These calculated values have been blurred a little, so none is exact

## GaN, Ca-Sn pair (Ca(Ga)–Sn(Ga))
approximate HSE results
binding energy (positive if bound) for Fermi energy at the valence band edge: 0.38 eV

## HfO2 (Pca21), Mg on Hf's site next to Ta on Hf's site
approximate HSE results
remark: some electrons of Mg_Hf–Ta_Hf(-5) may be the host's own; Mg_Hf–Ta_Hf(-5) may not be converged
(2-/5-) defect level above the top of the valence band: 5.23 eV

## 4H-SiC, C-N pair (C(Si)–N(i))
approximate HSE results
remark: C_Si–N_i(-1) can rearrange into a lower defect; C_Si–N_i can rearrange into a lower defect; N_i can rearrange into a lower defect
binding energy (positive if bound) for (C(Si)-N(i))′ from C(Si)^× + N(i)′: 2.03 eV

## diamond cubic Si (Fd-3m), Ga on Si's site next to Ga on Si's site
approximate HSE results
(0/-) defect level above the top of the valence band: 0.83 eV

## α-Al2O3, vacancy-vacancy pair (V(O)–V(O))
approximate HSE results
(2+/+) defect level above the top of the valence band: 3.52 eV